Machine-learning estimates, not calculations

With surrogate r2SCAN+rVV10, we obtain for P-62m TaN(10-10) on R-3 MgTiO3(0001) (remark: this method failed a lab check: work of separation) a work of separation of 2.37 J/m².
Calculations on ScPt3(100) (Pm-3m)/LaCuOS(102) (P4/nmm) with surrogate r2SCAN+rVV10 (remark: this method failed a lab check: work of separation) yield a work of separation of 1.81 J/m².
Calculations on I-42d CdSnP2(110) on R-3m KLuS2(10-14) with surrogate r2SCAN+rVV10 yield a work of separation of 0.58 J/m².
Calculations on TaSi2(10-10) (P6_422)/CaZrO3(001) (Pnma) with surrogate r2SCAN+rVV10 (remark: this method failed a lab check: work of separation) yield a work of separation of 1.99 J/m².
With surrogate r2SCAN+rVV10, we obtain for VTc(110) (Pm-3m)/Ba2Nb5O9(001) (P4/mmm) a work of separation of 2.02 J/m².
With surrogate r2SCAN+rVV10, we obtain for LiPd(10-10) (P-6m2)/CaGeN2(001) (I-42d) (remark: this method failed a lab check: work of separation) a work of separation of 2.1 J/m².
With surrogate r2SCAN+rVV10, we obtain for Pm-3m Ni3Si(100) on Pm-3m CsPbF3(100) (remark: this method failed a lab check: work of separation) a work of separation of 0.87 J/m².
Calculations on YPd3(110) (Pm-3m)/PtAs2(110) (Pa-3) with surrogate r2SCAN+rVV10 (remark: this method failed a lab check: work of separation) yield a work of separation of 3.02 J/m².
With surrogate r2SCAN+rVV10, we obtain for Ho(0001) (P6_3/mmc)/HoTe(100) (Fm-3m) a work of separation of 1.47 J/m².
With surrogate r2SCAN+rVV10, we obtain for TmIn3(100) (Pm-3m)/Ti2N(110) (P4_2/mnm) a work of separation of 3.16 J/m².
With surrogate r2SCAN+rVV10, we obtain for Pt(100) (Fm-3m)/TiGa3(001) (I4/mmm) a work of separation of 4.88 J/m².
With surrogate r2SCAN+rVV10, we obtain for Mg2PN3(100) (Cmc2_1)/GeSe(100) (Pnma) a work of separation of 0.55 J/m².